formula & space group & method & effective mass of holes [m0] \\
\hline
C18H20 & P21/c & ML-r²SCAN+rVV10 & 5.5 \\
orthorhombic Rb$_3$OCl & Pnma & ML-r2SCAN meta-GGA & 5.7 \\
tetragonal CdLiB$_3$Te$_3$S$_3$ & I4$_1$/a & ML-r2SCAN meta-GGA & 1.40 \\
monoclinic FeCdBa$_3$O$_6$ & C2/c & ML-r²SCAN+U & 4.2 \\
Mg2CdZnO4 & I-42m & ML-r2SCAN meta-GGA & 2.08 \\
FeAs2O5 & Cc & ML-r²SCAN+U & 24.8 \\
triclinic SnCr$_2$Rb$_3$CsCl$_{12}$ & P$\bar{1}$ & ML-r²SCAN+U & 11.0 \\
orthorhombic MgHg$_2$SeS$_2$ & Cmc2$_1$ & ML-r²SCAN+rVV10 & 1.14 \\
monoclinic CdNa$_2$O$_2$ & P2$_1$/c & ML-r2SCAN meta-GGA & 3.5 \\
cubic U$_3$SrNa$_4$O$_{12}$ & Im$\bar{3}$m & ML-r2SCAN meta-GGA & 2.20 \\
trigonal AlZnPSe & P3m1 & ML-r²SCAN+rVV10 & 0.70 \\
monoclinic AuMg$_2$Na$_3$O$_6$ & P2$_1$/m & ML-r2SCAN meta-GGA & 2.85 \\